Estimated by a model fitted to DFT

wurtzite GaN in P6_3mc, nearest-neighbor Hf_Ga–Mn_Ga pair by ML-estimated HSE06 → binding energy (positive if they attract) (Fermi level at mid-gap) 0.62 eV
baddeleyite-type HfO2, nearest-neighbor I_O–Ti_Hf pair by surrogate HSE06 → binding energy (positive if they attract) (I_O(+1) + Ti_Hf(-1) → I_O–Ti_Hf(0)) 1.19 eV